crystal	functional	remark	ideal work of separation [J/m²]
bilayer ZrO3	ML-r2SCAN+rVV10	this method failed a lab check	0.400
bilayer ScAsS4	ML-r2SCAN+rVV10	this method failed a lab check	0.239